| Formula | Theory | Electron barrier [eV] |
|---|---|---|
| lithiophosphate-structured Li3PO4(010)/Cu(001) interface | ML-r2SCAN+rVV10 with HSE06 band edges | 4.1 |
| fluorite-structured CaF2(111)/Co(0001) interface | ML-r2SCAN+rVV10 with HSE06 band edges | 3.8 |
| Sc(0001) on Sr-ended SrHfO3(010) (orthorhombic perovskite structure) | ML-r2SCAN+rVV10 with HSE06 band edges | 1.0 |
| GeO2(0001) (quartz type)/Ce(001) interface | ML-r2SCAN+rVV10 with HSE06 band edges | 0.5 |
| lithium niobate-structured LiTaO3(10−10)/Pd(111) interface | ML-r2SCAN+rVV10 with HSE06 band edges | 2.1 |
| orthorhombic perovskite-structured CaTiO3(100)/Ru(0001) interface | ML-r2SCAN+rVV10 with HSE06 band edges | 0.3 |
| Si3N4(0001) (α-silicon nitride type)/Co(0001) interface | ML-r2SCAN+rVV10 with HSE06 band edges | 3.9 |
| lithium niobate-structured LiNbO3(11−20)/Os(0001) interface | ML-r2SCAN+rVV10 with HSE06 band edges | 1.4 |
| Ga2O3(01−12) (corundum type)/NiAl(110) interface | ML-r2SCAN+rVV10 with HSE06 band edges | 0.9 |
| ZrO2-terminated cubic perovskite-structured BaZrO3(001)/Pb(001) interface | ML-r2SCAN+rVV10 with HSE06 band edges | 1.7 |
| fluorite-structured CaF2(111)/Sc(0001) interface | ML-r2SCAN+rVV10 with HSE06 band edges | 2.0 |
| Zn(0001) on In2O3(110) (bixbyite structure) | ML-r2SCAN+rVV10 with HSE06 band edges | -0.2 |
| monazite-structured LaPO4(010)/Ag(001) interface | ML-r2SCAN+rVV10 with HSE06 band edges | 3.4 |
| orthorhombic perovskite-structured NaTaO3(120)/Cd(0001) interface | ML-r2SCAN+rVV10 with HSE06 band edges | -0.1 |
| Ga2O3(01−12) (corundum type)/Ir(111) interface | ML-r2SCAN+rVV10 with HSE06 band edges | 1.7 |
| rutile-structured ZnF2(110)/Pd(001) interface | ML-r2SCAN+rVV10 with HSE06 band edges | 1.8 |
| rutile-structured SnO2(110)/Pt(001) interface | ML-r2SCAN+rVV10 with HSE06 band edges | 0.2 |
| sinoite-structured Si2N2O(110)/TiAl(101) interface | ML-r2SCAN+rVV10 with HSE06 band edges | 3.7 |
| litharge-structured PbO(001)/Sr(111) interface | ML-r2SCAN+rVV10 with HSE06 band edges | 0.0 |
| calcite-structured MgCO3(10−14)/Ir(001) interface | ML-r2SCAN+rVV10 with HSE06 band edges | 3.3 |
| Sn-terminated orthorhombic perovskite-structured CaSnO3(010)/Cd(0001) interface | ML-r2SCAN+rVV10 with HSE06 band edges | 1.1 |
| TiN(001) on Y2SiO5(−111) (X2 oxyorthosilicate structure) | ML-r2SCAN+rVV10 with HSE06 band edges | 2.0 |
| TiO2(101) (anatase type)/Cu(001) interface | ML-r2SCAN+rVV10 with HSE06 band edges | 0.1 |
| baryte-structured BaSO4(001)/Hf(0001) interface | ML-r2SCAN+rVV10 with HSE06 band edges | 2.8 |
| wurtzite-structured GaN(10−10)/Ir(001) interface | ML-r2SCAN+rVV10 with HSE06 band edges | 1.7 |
| antifluorite-structured Li2O(111)/Cu(001) interface | ML-r2SCAN+rVV10 with HSE06 band edges | 4.6 |
| orthorhombic perovskite-structured YAlO3(001)/Ag(111) interface | ML-r2SCAN+rVV10 with HSE06 band edges | 3.6 |
| SnO2-terminated cubic perovskite-structured BaSnO3(001)/Ni(001) interface | ML-r2SCAN+rVV10 with HSE06 band edges | 0.0 |
| sinoite-structured Si2N2O(010)/Ag(001) interface | ML-r2SCAN+rVV10 with HSE06 band edges | 4.2 |
| Sn-terminated orthorhombic perovskite-structured SrSnO3(010)/RuAl(110) interface | ML-r2SCAN+rVV10 with HSE06 band edges | 0.7 |
| rock salt-structured LiCl(001)/Pb(111) interface | ML-r2SCAN+rVV10 with HSE06 band edges | 3.7 |